Surrogate-model predictions

* monoclinic HfO2, interstitial N (N_i) diffusion, +3 charge state: ML-HSE06 migration barrier 1.97 eV
* SiC (F-43m), Sn migration by the vacancy mechanism, 3C, on Si's site, paired with a vacancy of Si, charge 0: surrogate HSE06 migration barrier 6.08 eV
* beta-Ga2O3, Li–O complex (Li_i–O_i): ML-HSE06 (remark: shallow levels aren't counted) transition level below conduction band (+2/+1) 3.21 eV
* hafnon (HfSiO4), Ba–Te complex (BaHf–TeO): ML-estimated HSE06 binding energy (positive if they attract) (Ba_Hf(-2) + Te_O(+2) → Ba_Hf–Te_O(0)) 2.76 eV